Machine-learning estimates for possibly hypothetical materials (not simulated directly):

We ran ML-r²SCAN with HSE06's shift on amorphous aluminum hafnium silicon oxynitride (Hf/(Al+Hf+Si) = 0.35, Si/(Al+Hf+Si) = 0.25, N/(N+O) = 0.3) (remark: a learned potential made the glass; this method failed a lab check) and found that its estimated optical band gap Eg from the Tauc plot is 4.34 eV.
When a-Nb0.56La0.44O2.06 is calculated with ML-r²SCAN+rVV10 (remark: a learned potential made the glass), the dens. is 5.40 g/cm^3.
We ran ML-HSE06 on a learned potential's paths on migration of the S interstitial in CsPO2S (P-1) (ion charge: 2, path: the easiest) and found that its migration barrier is 0.41 eV.
We ran ML-r²SCAN on ruthenium dissolved at low concentration in body-centered cubic tantalum and found that its ΔH_sol (elemental solute reference) is -1.34 eV.
When a neutral O vacancy in orthoferrite TbFeO3 (O-rich) is calculated with ML-r²SCAN+U, the E_form is 5.01 eV.
We ran ML-r²SCAN on a (100)-oriented surface of Tl4Nb9O16 (Fmm2) and found that its work function Φ is 3.42 eV.
When HfZr2Ni2F16 (Cc) is calculated with ML-r²SCAN+U, the CBM effective mass is 31 mₑ.
We ran ML-r²SCAN on Ba4CuGa (P21/m) and found that its formation enthalpy is -0.11 eV atom⁻¹.